1. Hg3Y2Si3O12 (space group Ia-3d), at 300 K: ML-r2SCAN meta-GGA κ<sub>lat</sub> without phonon-isotope scattering 1.9 W/(m·K)
2. a-Ge<sub>39</sub>S<sub>7</sub>Se<sub>26</sub>Te<sub>28</sub>: ML-r2SCAN+D3 (remark: a learned potential made the glass) per-atom formation energy -0.1 eV atom⁻¹
3. orthorhombic ordered Hf<sub>0.75</sub>Ti<sub>0.25</sub>C(1 3 1) surface (space group Cmmm): ML-r2SCAN meta-GGA work function φ 4.2 eV
4. rhombohedral Ag18 Al11 In2 La6 (space group R3m): ML-r2SCAN meta-GGA bulk elastic modulus 83 GPa
5. Re(0001) in contact with LiF(001) (rock salt type): ML-r2SCAN+rVV10 (remark: this method failed a lab check) ideal work of separation (W<sub>sep</sub>) 0.4 J m⁻²
6. rhombohedral Cd1 In4 P4 S1 (space group R3m), sulfur-on-phosphorus antisite defect (S<sub>P</sub>): ML-r2SCAN+rVV10 with HSE06 band edges (remark: further charges may be stable) (+/0) defect level above the top of the valence band 1.4 eV
7. junction between BaZr<sub>0.75</sub>Ti<sub>0.25</sub>O<sub>3</sub> and LaScO<sub>3</sub>, strained to PrScO<sub>3</sub> (001): an ML model of a dielectric-dependent hybrid+SOC (remark: this method failed a lab check) conduction-band edge of the second layer above that of the first layer 2.0 eV
8. orthorhombic ordered Zn<sub>0.25</sub>Mg<sub>0.75</sub>Se (space group Pmn2<sub>1</sub>): ML-DD-r2SCANH with spin-orbit coupling estimated electronic band gap 4.2 eV